Output of a DFT surrogate for known or invented materials (not simulated directly):

Calculations on a-HfO₂ covered by crystalline Hf₃MoN₄ with ML-r2SCAN (remark: a learned potential made the glass) yield a unrelaxed work of separation of 2.45 J/m².
Calculations on Ca₃Pu₂HfN₆ (#12) with ML-r2SCAN yield a mean electron effective mass of 1.61 m_e.
Calculations on CaTaAsO₆ (#33) with ML-r2SCAN yield a shear modulus of 96 GPa.
Calculations on amorphous Ge35Ti30Ni18Sr17 oxide with ML-r2SCAN with HSE06's shift (remark: a learned potential made the glass; this method failed a lab check) yield a predicted Tauc gap of 4.43 eV.
With ML-r2SCAN+rVV10, we obtain for the (100) surface of Sc5In2Pb2 (Cmce) a work function of 4.50 eV.
With ML-HSE06, we obtain for calcium incorporated on the radium sublattice in RaGa₂O₄ (#70) (remark: further charges may be stable) a transition level above valence band (0/-1) of 4.83 eV.
With ML-r2SCAN, we obtain for the (13-1) surface of Tl2Pb3S6 (C2/m) a surface energy of 0.20 J/m2.
With ML-r2SCAN+rVV10, we obtain for Mo-terminated Mo₂B (001) with a CuAu (101) overlayer (remark: this method failed a lab check) a work of separation of 3.84 J/m².
Calculations on a (201̄)-oriented LiMg₂ScS₄ surface (#10) with ML-r2SCAN yield a surface energy of 0.55 J/m2.
Calculations on a (101̄1)-oriented Cs₄BaCl₆ surface (#167) with ML-r2SCAN+rVV10 yield a surface energy of 0.27 J/m2.
Calculations on Al₈SnMo₁₄N₈ (#194) with ML-PBEsol yield a formation energy of -0.54 eV/atom.
With ML-r2SCAN+rVV10 with HSE06 band edges, we obtain for P21/m MoTe2(001) on C2/m AlNbO4(001) (remark: this method failed a lab check) an electron barrier of 1.51 eV.
With ML-r2SCAN, we obtain for Ti₂Ag₇Pd₉Pt₁₅ (#156) a shear modulus of 64 GPa.
Calculations on BaSrMgTe₃ (#62) (for T = 300 K) with ML-r2SCAN+rVV10 yield an isotopically pure lattice thermal conductivity of 1.06 W/(m K).
Calculations on BiGaCr2O6 (P21/m) with ML-r2SCAN yield a hole mass of 3.3 m_e.
With ML-PBEsol, we obtain for FeRh (iron rhodium) (#221) a phonon-limited resistivity at 300 K of 4.17 μΩ cm.
Calculations on a NiAl (110) contact to ML arsenene with ML-r2SCAN+rVV10 with HSE06 band edges (remark: this method failed a lab check) yield an electron barrier of 0.66 eV.
Calculations on SrZnGa₂S₅ (#29) with ML-r2SCAN and r2SCAN+rVV10 yield an electronic permittivity of 5.10.
With ML-r2SCAN, we obtain for TlZr₃I₁₅ (#160) an electronic permittivity of 5.12.
Calculations on Ca₄V₂O₉ (#14) with ML-r2SCAN+U yield a hole mass of 18.6 m_e.
With ML-r2SCAN+rVV10, we obtain for amorphous Ge₁₆Sb₂Te₃₅S₄₇ (at.%) (remark: a learned potential made the glass) a formation energy of -0.08 eV/atom.
Calculations on Y₄Nb₂Zn₆CuPt₁₁ (#166) with ML-PBEsol yield a predicted band gap of 0.00 eV.
With an ML model of a dielectric-dependent hybrid + spin-orbit coupling, we obtain for β-AlGaO3/β-Al1.5In0.25Ga0.25O3 on β-Al0.75In0.25GaO3(010) (remark: this method failed a lab check) an electron barrier from the first layer into the second of -0.13 eV.
Calculations on a (311)-oriented AgBi₅Se₈ surface (#216) with ML-r2SCAN+rVV10 yield an ionization energy of 4.99 eV.